Surrogate-model predictions

At the ML-predicted HSE06 level, a nearest-neighbor pair of a Ge_Mg substitution and gallium substituting for magnesium in B1 MgO (remark: shallow levels aren't counted) shows a -2/-3 thermodynamic level (from VBM) of 6.36 eV. At the surrogate HSE06 level, C on B's site next to Sb on B's site in hexagonal BN (remark: shallow levels aren't counted) shows a 0/-1 level, VBM-referenced of 4.48 eV. At the estimated HSE06 level, a F_i interstitial beside S on the O site in wurtzite BeO (remark: shallow levels aren't counted) shows a transition level above valence band (+1/-1) of 3.03 eV. At the estimated HSE06 level, the Mn_i-O_i pair in cubic CaF2 (remark: shallow levels aren't counted) shows a position of the +2/+1 level above the VBM of 3.19 eV. At the surrogate HSE06 level, the Ga_N-Te_N pair in wurtzite AlN (remark: shallow levels aren't counted) shows a position of the +4/+3 level above the VBM of 0.4 eV. At the ML-estimated HSE06 level, the Ca_In-Cr_i complex in bixbyite In2O3 (remark: shallow levels aren't counted) shows a ε(+3/+2) − E_V of 0.08 eV. At the ML-estimated HSE06 level, an extra H atom between lattice sites next to a vacancy on the Si sublattice in α-quartz SiO2 (remark: shallow levels aren't counted) shows a -1/-2 ionization level above the VBM of 4.89 eV. According to estimated HSE06, a complex of Ga at a Si site and a Si atom occupying a N site in β-Si3N4 (remark: shallow levels aren't counted) has a thermodynamic +2/+1 level above the valence band of 1.44 eV. At the ML-predicted HSE06 level, Ti on Si's site next to Zn on C's site in 4H-SiC (remark: shallow levels aren't counted) shows a thermodynamic +1/0 level above the valence band of 0.64 eV. At the ML-HSE06 level, beryllium on the tin site beside aluminum in place of one tin atom in α-SnO (space group P4/nmm) (remark: shallow levels aren't counted) shows a (+1/0) level measured from the valence band maximum of 0.24 eV. At the ML-predicted HSE06 level, a single Cr interstitial as a nearest neighbour of interstitial Si in diamond cubic Si (space group Fd-3m) (remark: shallow levels aren't counted) shows a transition level above valence band (+1/0) of 0.42 eV. According to ML-HSE06, Ca on the B site paired with a Zr atom occupying a B site in zinc-blende BAs (remark: shallow levels aren't counted) has a position of the +2/+1 level above the VBM of 0.07 eV. At the estimated HSE06 level, a vacancy on the O sublattice adjacent to a single Se atom replacing O in polar orthorhombic HfO2 (remark: shallow levels aren't counted) shows a position of the +8/+6 level above the VBM of 0.25 eV. At the surrogate HSE06 level, a nearest-neighbor pair of a Cl atom at an interstitial site and F replacing an O atom in rutile (TiO2) (remark: shallow levels aren't counted) shows a ε(+2/+1) above the valence band maximum of 2.05 eV. According to surrogate HSE06, a nearest-neighbor pair of a vacancy on the oxygen site and scandium replacing an aluminum atom in α-Al2O3 (space group R-3c) (remark: shallow levels aren't counted) has a 0/-1 level relative to the VBM of 6.89 eV. According to ML-HSE06, a complex of B substituting for In and a Zr atom occupying an In site in InGaZnO4 (space group P2/m) (an ordered alloy) (remark: shallow levels aren't counted) has a transition level for +2/+1 relative to the VBM of 0.11 eV.